Crystal, Symmetry, Case, Functional, Remark, Transition level ε(0/-) measured from the VBM [eV]
CdAlAsSe, R3m, Sr on Al's site, ML-r2SCAN+rVV10 with HSE06 band edges, further charges may be stable, 0.42
orthorhombic magnesium silicon phosphide, "Pna2_1, No. 33", Co-on-Mg substitution, ML-r2SCAN with HSE06 band edges, further charges may be stable, 1.71
tetragonal As1 In2 P1, "P-4m2, No. 115", Yb-on-In substitution, ML-r2SCAN with HSE06 band edges, further charges may be stable, 0.37
orthorhombic Ag1 P1 S4 Zn1, "Pna2_1, No. 33", N-on-S substitution, ML-HSE06, further charges may be stable, 0.62
orthorhombic Nb2 Pd3 Se8, "Pbam, No. 55", Cl-on-Se substitution, ML-HSE06, further charges may be stable, 1.09
tetragonal Al1 Ga1 Sb2, "P-4m2, No. 115", interstitial Sb, ML-HSE06, further charges may be stable, 0.73
monoclinic In2 Li2 Se3 Te1, "C2, No. 5", Al-on-In substitution, ML-r2SCAN+rVV10 with HSE06 band edges, further charges may be stable, 2.67
ZrGeO4, I41/amd, interstitial Zr, ML-HSE06, further charges may be stable, 5.18
AgScSe2, R-3m, Y on Sc's site, ML-r2SCAN with HSE06 band edges, further charges may be stable, 1.90
monoclinic B2 Mg1 O5 Sr1, "P2_1/c, No. 14", C-on-O substitution, ML-HSE06, further charges may be stable, 3.07
tetragonal As1 Cu1 In2 Se2, "I-4m2, No. 119", N-on-Se substitution, ML-DD-RSH-CAM, further charges may be stable, 0.52
rhombohedral potassium nitrate, "R3c, No. 161", vacancy on the K sublattice, ML-r2SCAN with HSE06 band edges, further charges may be stable, 1.96
monoclinic Ca1 S6 Sb2, "C2/m, No. 12", vacancy on the Sb sublattice, ML-r2SCAN+rVV10 with HSE06 band edges, further charges may be stable, 1.10
skutterudite iridium triarsenide, -, Mo-on-As substitution, ML-r2SCAN with HSE06 band edges, further charges may be stable, 0.22
monoclinic Cd3 Cl8 Rb2, "C2/m, No. 12", S-on-Cl substitution, ML-HSE06, further charges may be stable, 2.05
Ag2CdSnTeSe3, Cm, N on Se's site, ML-r2SCAN+rVV10 with HSE06 band edges, further charges may be stable, 0.09